Surrogate-model predictions

Task: estimate the surrogate hybrid DFT (HSE06) result for a N interstitial defect complexed with a vanadium interstitial defect in monoclinic hafnia (remark: shallow levels aren't counted).
Answer: transition level (+5/+4) above E_v 1.08 eV